These calculated values have been blurred a little, so none is exact

Compound & Case & Method & Remark & Pair binding energy (Fermi energy at the conduction band edge, energy released on pairing) [eV] \\
\hline
monoclinic HfO₂ & complex of substitutional barium on the hafnium site and substitutional tungsten on the hafnium site & approximate hybrid DFT (HSE06) & some electrons of Ba_Hf–W_Hf(-3) may be the host's own; some electrons of W_Hf(-3) may be the host's own & -0.33 \\